| Crystal | Space group | System | Method | Remark | Result |
|---|---|---|---|---|---|
| Tl₂Te₃ | Pna2₁ | Gd substituting for Tl (Gd_Tl) | ML-HSE06 | further charges may be stable; 4f levels left out | trap level E_t − E_v (0/+) 0.8 eV |
| TiCr2 on SiGe(001) | - | - | ML-r2SCAN | - | interface energy E_int 0.2 J/m2 |
| junction between Ca₀.₅Pb₀.₅TiO₃ and Sr₀.₅Ca₀.₅Sn₀.₇₅Ge₀.₂₅O₃, coherently strained to (001)-oriented SrTiO₃ | - | - | an ML model of a dielectric-dependent hybrid + spin-orbit coupling | this method failed a lab check | CBO (Sr₀.₅Ca₀.₅Sn₀.₇₅Ge₀.₂₅O₃ relative to Ca₀.₅Pb₀.₅TiO₃) 0.3 eV |
| NaSrAuSe₂ | P2/c | - | ML-r²SCAN and r²SCAN+rVV10 | - | static relative permittivity 9 |
| Cd₃Cu₂Te₄As₂Se₃ | P2₁2₁2 | - | ML-r²SCAN+rVV10, with HSE06's ε∞ | - | static relative permittivity 13 |
| Ge₄Se₃S | P-1 | Eu substituting for Ge (Eu_Ge), at the allowed chemical potentials that minimize its formation energy | ML-r²SCAN+rVV10 with HSE06 band edges | further charges may be stable | defect formation energy at mid-gap 0.7 eV |
| Y2ZnAl2 | Cm | - | ML-r2SCAN | - | plasma energy 3.0 eV |
| LaNiYAs₂ (112) | P4/nmm | - | ML-RPBE | - | H adsorption energy (RPBE) -0.7 eV |
| Y2Co3Si5 | C2/c | neutral Y vacancy, Y-rich | ML-r2SCAN | - | defect formation energy 4.2 eV |
| a-Si–B–K–O (24.7 at.% Si, 9.3 at.% B, 1.8 at.% K and 64.2 at.% O) | - | - | ML-r²SCAN+rVV10 | a learned potential made the glass | density 2.1 g/cm^3 |
| bilayer NiCl₂(H₂O)₂ | - | - | ML-r²SCAN+rVV10 | this method failed a lab check | W_sep 0.46 J/m2 |
| Sr₁₆V₈O₃₁ | P1 | - | ML-r²SCAN+U | - | effective mass of electrons 5 m_e |
| NiBe₃ (111) | Pm-3m | - | ML-RPBE | - | O adsorption energy (RPBE) -1.7 eV |
| ZrNbTa metallic glass (atomic ratio Zr:Nb:Ta = 74:20:6) | - | - | ML-r2SCAN | a learned potential made the glass | E_form 0.2 eV/atom |
| CrMn₃Al₂ | Cmmm | - | ML-r2SCAN | - | bulk modulus B 89 GPa |
| Mg₄Al₂Ge₂O₁₁ | Pm | - | ML-DD-RSH-CAM | - | predicted VBM–CBM gap 7.0 eV |
| Ta₃Bi₂Zn | P6₃/mmc | - | ML-r²SCAN, quasi-harmonic to first order | - | mean linear thermal expansion coefficient at room temperature from r2SCAN 10 ppm/K |
| Sn-doped Ag at 750 K | - | - | ML-r2SCAN | - | segregation free energy at grain boundaries (ΔF_seg) -0.1 eV |
| a-GeSe (atomic ratio Ge:Se = 67:33) | - | - | ML-r²SCAN+rVV10 | a learned potential made the glass | density 4.9 g/cm^3 |
| Si₂(CN₂)N₂ | Aea2 | Si on the N site (Si_N) | ML-HSE06 | further charges may be stable | trap level E_t − E_v (0/+) 2.7 eV |
| Rb₃CrF₆ | Fm-3m | - | ML-r2SCAN | - | predicted VBM–CBM gap 3.6 eV |
| K3BiBr6 | P21/c | - | ML-r²SCAN+rVV10 | - | bulk modulus B 16 GPa |
| Au(111)/Sr₂TiO₄(001) (K2NiF4 type) | - | - | ML-r²SCAN+rVV10 | this method failed a lab check | ideal work of separation 0.8 J/m2 |
| Cs2Zn4Cd3Te2S6 | P-1 | - | ML-r²SCAN+rVV10 | - | isotopically pure average lattice thermal conductivity at room temperature (r2SCAN, BTE) 0.8 W/m·K |